| Compound | Functional | Interfacial energy σ [J/m^2] |
|---|---|---|
| GdB6/GaN(000-1) contact | ML-r²SCAN | 1.38 |